{"formula": "monoclinic BIT", "case": "H in an interstitial position, in the growth that favours it most", "xc": "ML-r2SCAN with HSE06 band edges", "remark": "further charges may be stable", "formation energy for E_F in the middle of the band gap [eV]": 0.30}
{"formula": "LaYO3", "sg": "C2", "xc": "ML-r2SCAN", "static relative permittivity": 15.4}
{"formula": "CuBi2SbS5", "sg": "Cmc2_1", "case": "at 300 K", "xc": "ML-r2SCAN+rVV10", "monoisotopic lattice thermal conductivity [W/mK]": 1.03}
{"formula": "a-SiO2/a-HfO2 (oxide layer: 75% Ag + 25% Ta)", "xc": "ML-r2SCAN", "remark": "a learned potential made the glass; this method failed a lab check; the HfO2 is largely crystalline", "ΔV_T [V]": -0.857}
{"formula": "C4H4SnTa8O2", "sg": "P2_1/c", "xc": "ML-r2SCAN+rVV10", "estimated E_g [eV]": 0.00}
{"formula": "Ag3P2Te7", "sg": "Imma", "xc": "ML-r2SCAN", "remark": "without LO-TO splitting", "highest optical phonon frequency at Γ [cm-1]": 332}
{"formula": "RhFeV4(102) surface", "sg": "P4/mmm", "xc": "an ML model of the study of adsorption in HSE06 (starting from r2SCAN's structures)", "CO adsorption energy (HSE06) [eV]": -2.69}
{"formula": "LiPr2OsO6", "sg": "Pm-3m", "xc": "ML-r2SCAN", "ε_∞ (r2SCAN)": 5.68}
{"formula": "C8H12Cu2O8As2", "sg": "P2_1/c", "xc": "ML-r2SCAN+rVV10", "valence-band hole effective mass [mₑ]": 6.8}
{"formula": "monolayer α-In2Se3 (tetrahedral In down) on a Fe(110) electrode", "xc": "ML-r2SCAN+rVV10 with HSE06 band edges", "remark": "this method failed a lab check", "electron barrier height [eV]": 0.36}
{"formula": "SnNiZn2(212) surface", "sg": "P4_2/mmc", "xc": "ML-r2SCAN", "workfunction [eV]": 4.34}
{"formula": "Rh6WMg", "sg": "P4/mmm", "xc": "ML-r2SCAN", "intraband plasma frequency [eV]": 5.18}